Surrogate-model predictions

crystal  space group  system  method  remark  result
Si  -  C substituting Si and migrating via a Si vacancy, q = 0, diamond-cubic  ML-predicted r2SCAN  -  migration energy 2.67 eV
4H-SiC  P63mc  complex of Ca in place of one Si atom and F substituting for C  surrogate HSE06  -  binding energy for E_F pinned at the conduction band's bottom 2.81 eV
cubic BN  -  S at a N site paired with interstitial Ni  surrogate HSE06  -  binding energy, neutral complex from neutral partners 1.71 eV
rhombohedral LaAlO3  R-3c  complex of Na on the Al site and substitutional Sn on the La sublattice  surrogate HSE06  -  binding energy of the complex formed via Na_Al(-2) + Sn_La(-1) → Na_Al–Sn_La(-3) 0.07 eV
anatase TiO2  -  C_i-K_i pair  surrogate HSE06  -  binding energy (positive if they attract) (Fermi level at the conduction band's bottom) 0.32 eV
theta-Al2O3  -  Nb on Al's site next to a vacancy of Al  ML-HSE06  shallow levels aren't counted  +1/0 thermodynamic level below the CBM 5.71 eV
zinc-blende AlAs  F-43m  nearest-neighbor pair of a missing aluminum atom and substitutional tin on the aluminum sublattice  ML-estimated HSE06  -  fixed-charge binding energy for Sn_Al(+1) + v_Al(-1) → Sn_Al–v_Al(0) 0.6 eV
Si2N2O  Cmc21  nearest-neighbor pair of a sodium atom at an interstitial site and substitutional selenium on the oxygen sublattice  surrogate HSE06  shallow levels aren't counted  transition level above valence band (+1/-1) 4.92 eV
zinc-blende GaAs  -  Re_Ga substitutional defect and the C_As substitutional defect on neighbouring sites  estimated HSE06  -  binding energy when E_F lies at mid-gap 0.32 eV
β-Ga2O3  -  nearest-neighbor pair of a Li atom at an interstitial site and Cl replacing an O atom  surrogate HSE06  -  binding energy with pair and constituents neutral -0.35 eV
zinc-blende InP  F-43m  Nb on In's site next to a vacancy of P  ML-predicted HSE06  -  pair binding energy for a Fermi level at mid-gap 0.42 eV
β-Si3N4  -  Li substituting for Si paired with substitutional Mg on the Si sublattice  ML-HSE06  -  binding energy for Li_Si(+1) + Mg_Si(0) → Li_Si–Mg_Si(+1) 1.88 eV
α-quartz SiO2  -  complex of K replacing a Si atom and Zr replacing a Si atom  ML-estimated HSE06  -  association energy for K_Si(+1) + Zr_Si(0) → K_Si–Zr_Si(+1) 1.02 eV
ferroelectric orthorhombic HfO2  -  complex of Cd occupying one Hf site and the P_Hf substitutional defect at nearest-neighbour separation  surrogate HSE06  -  fixed-charge binding energy for Cd_Hf(-2) + P_Hf(-3) → Cd_Hf–P_Hf(-5) -0.35 eV
HfZrO4  Pc  one As atom in place of a host Zr atom adjacent to the N interstitial, an ordered alloy  ML-predicted HSE06  -  binding energy at E_F = the conduction band's bottom 0.2 eV
YOF  -  -2 state of vacancy-mediated Hf_Y (V_Y partner), rhombohedral  ML-estimated r2SCAN  -  diffusion barrier 3.32 eV
c-In2O3  -  F_O-Cr_i pair  ML-HSE06  -  binding energy of the pair in charge state +1 0.12 eV
2H-WSe2  P63/mmc  Cd_W-Si_W pair  ML-HSE06  -  binding energy (attraction positive) for Cd_W(-2) + Si_W(-1) → Cd_W–Si_W(-3) -0.34 eV
monoclinic ZrO2  P21/c  one Nb atom in place of a host Zr atom directly beside Zn occupying one Zr site  surrogate HSE06  shallow levels aren't counted  transition level above valence band (+2/+1) 0.38 eV
tetragonal SrTiO3  -  Hf at a Sr site paired with a K interstitial  ML-predicted HSE06  -  complex binding energy with E_F at mid-gap 0.1 eV
cubic Sc2O3  -  Y_Sc substitutional defect with the F-on-O substitution as its nearest neighbour  ML-predicted HSE06  -  neutral binding energy 0.2 eV
InGaAs2  P-4m2  F migration by the vacancy mechanism, ordered zinc-blende, on As's site, paired with a vacancy of As, charge +3  estimated r2SCAN  -  activation energy for migration 2.2 eV
zinc-blende GaP  F-43m  Mg on Ga's site next to Ni on Ga's site  estimated HSE06  shallow levels aren't counted  location of ε(-1/-2) above the valence band edge 0.73 eV
Y2O3  Ia-3  Zn_Y-V_Y pair in the -3 charge state, bixbyite  ML-estimated r2SCAN  -  migration energy 2.39 eV